Formula	Symmetry	Case	Functional	Remark	Result
Sc$_6$ZnSe$_2$	P$\bar{6}$2m, #189	pair of Zn_Se and Se_Zn antisite defects, charge: 0	ML-r2SCAN	-	antisite pair formation energy (nearby sites) 1.10 eV
amorphous Ga$_6$Ge$_{21}$As$_7$Se$_{66}$	-	-	ML-r2SCAN+D3	a learned potential made the glass	predicted band gap excluding tail states 1.70 eV
AuPtIn	P$\bar{6}$2m, #189	-	ML-PBEsol with spin–orbit coupling	-	electron-phonon resistivity at 300 K 12.6 μΩ·cm
monolayer PdS2 on AuIn2(111)	-	-	ML-r2SCAN+rVV10	-	rigid work of separation 0.52 J/m^2
MoHg8P15	Cm	-	ML-r2SCAN+rVV10	-	predicted energy band gap 0.00 eV
ZrY$_4$Co$_5$	P4/mmm, #123	-	ML-r2SCAN	-	formation energy from the elements -0.13 eV per atom
Ca$_3$Hf$_5$Y$_2$N$_{10}$	C2/m, #12	-	ML-r2SCAN	-	formation energy from the elements -1.89 eV per atom
Ba$_4$YW$_3$O$_{12}$	P$\bar{1}$, #2	-	ML-r2SCAN+U	-	hole effective mass 3.8 m_e
TiBS	R-3m	-	ML-r2SCAN+D4	-	predicted energy band gap 0.00 eV
amorphous (Al$_2$O$_3$)$_{0.25}$(ZrO$_2$)$_{0.275}$(SiO$_2$)$_{0.25}$(TiO$_2$)$_{0.225}$	-	-	ML-r2SCAN	a learned potential made the glass	ε$_s$ 12.1
ZrNi2Ga on AlGaAs2(110)	-	-	ML-r2SCAN with HSE06 band edges	this method failed a lab check	Schottky barrier to the conduction band 0.77 eV
FrK$_2$CrO$_4$	I$\bar{4}$2m, #121	(102) face	ML-RPBE	-	E$_{ads}$(H) from RPBE -0.48 eV
Ni2IrPdAl4	R-3m	-	ML-r2SCAN	-	predicted energy band gap 0.00 eV
Lu$_6$Pd$_{16}$In$_7$	Fm$\bar{3}$m, #225	neutral palladium vacancy (VPd), under palladium-rich conditions	ML-r2SCAN	-	formation energy 0.85 eV
tetragonal AgIn$_5$Se$_8$(001)/orthorhombic CaSnO$_3$(010) heterojunction	-	-	ML-r2SCAN+rVV10 with HSE06 band edges	-	VBO (AgIn$_5$Se$_8$ relative to CaSnO$_3$) 0.91 eV
ZrMoMn$_4$	Cm, #8	-	ML-r2SCAN	-	bulk modulus K 94 GPa
Lu$_2$Os$_2$O$_7$	C2/c, #15	-	ML-HSE06	-	high-frequency dielectric constant 6.42
Na$_2$BeGeO$_4$	P2$_1$/c, #14	(10$\bar{2}$) face	ML-r2SCAN	-	specific surface energy 0.69 J/m^2
Be$_4$Se$_3$S	Pmn2$_1$, #31	sulfur vacancy (VS), at the chemical potential limit most favorable to the defect	ML-r2SCAN with HSE06 band edges	further charges may be stable	ΔH$_f$ (E$_F$ = E$_{VBM}$ + E$_g$/2) 2.71 eV
HgGa4O7	Pmn21	-	ML-HSE06	-	high-frequency dielectric constant 3.36
UB12	Fm-3m	-	ML-r2SCAN, quasi-harmonic to first order	-	r2SCAN-calculated average linear thermal expansivity at T = 300 K 4.0 ×10⁻⁶ K⁻¹
MgGa$_2$Se$_4$	I$\bar{4}$2m, #121	(102) face	ML-r2SCAN+rVV10	-	specific surface energy 0.59 J/m^2
MgCd$_3$Te$_4$	P$\bar{4}$3m, #215	interstitial lithium (Li$_{i}$)	an ML model of the study of a defect (r2SCAN+rVV10, against HSE06's band edges)	further charges may be stable	ΔE$_f$ of the defect at midgap under optimal growth conditions for its formation 0.05 eV
cubic MgAl$_2$O$_4$(110)/trigonal Sm$_2$O$_2$S(0001) heterojunction, lattice match 2	-	-	ML-r2SCAN+rVV10 with HSE06 band edges	4f levels left out	VBO (MgAl$_2$O$_4$ relative to Sm$_2$O$_2$S) -1.65 eV